Predictions of a model fitted to DFT for known or invented materials:

ML-r2SCAN+rVV10 run on Pmc21 AlGaN2(110) [wurtzite (10-10)] on R-3m Sb2Te3(0001) (remark: this method failed a lab check) finished: work of separation = 0.5 J/m²
ML-r2SCAN+rVV10 run on YF3(010) on top of Ta3N5(001) (remark: this method failed a lab check) finished: work of separation = 0.9 J/m²
ML-r2SCAN+rVV10 run on Re(0001) on top of 6H SiC(10-10) (remark: this method failed a lab check) finished: work of separation = 4.3 J/m²
ML-r2SCAN+rVV10 run on SrHBr(001) on top of GdNbO4(010) (remark: this method failed a lab check) finished: work of separation = 0.4 J/m²
ML-r2SCAN+rVV10 run on P4/nmm Bi2OS2(001) on Pm-3m TiTc(110), fit 4 (remark: this method failed a lab check) finished: work of separation = 2.8 J/m²
ML-r2SCAN+rVV10 run on Ta2C(01-11) on top of trigonal SiO2(10-10), coincidence cell 3 (remark: this method failed a lab check) finished: work of separation = 3.0 J/m²
ML-r2SCAN+rVV10 run on Fm-3m Cu(111) on Cmc21 Ca3Ti2O7(100), fit 2 (remark: this method failed a lab check) finished: work of separation = 0.9 J/m²
ML-r2SCAN+rVV10 run on In(110) on top of Sb2Se3(100) (remark: this method failed a lab check) finished: work of separation = 0.4 J/m²
ML-r2SCAN+rVV10 run on Sr4P2O(001) on top of hexagonal GaN(11-20) (remark: this method failed a lab check) finished: work of separation = 1.2 J/m²
ML-r2SCAN+rVV10 run on Ga2AsP(100) [zincblende (110)] on top of NaScO2(10-14) (remark: this method failed a lab check) finished: work of separation = 0.6 J/m²
ML-r2SCAN+rVV10 run on Pmn21 Ag3AsS4(010) on P-3m1 La2O2Se(0001) (remark: this method failed a lab check) finished: work of separation = 0.6 J/m²
ML-r2SCAN+rVV10 run on PtO2(100) on top of Te(10-10) (remark: this method failed a lab check) finished: work of separation = 1.3 J/m²
ML-r2SCAN+rVV10 run on BaHCl(001) on top of Hf5Al3N(0001), coincidence cell 3 (remark: this method failed a lab check) finished: work of separation = 0.9 J/m²
ML-r2SCAN+rVV10 run on I-4 Ni3P(110) on I-42d CuInS2(101) (remark: this method failed a lab check) finished: work of separation = 1.3 J/m²
ML-r2SCAN+rVV10 run on PtSi(101) on top of BaSrTi2O6(110) [perovskite (100)] (remark: this method failed a lab check) finished: work of separation = 1.5 J/m²
ML-r2SCAN+rVV10 run on Hf2S(0001) on top of hexagonal Co(0001) (remark: this method failed a lab check) finished: work of separation = 4.6 J/m²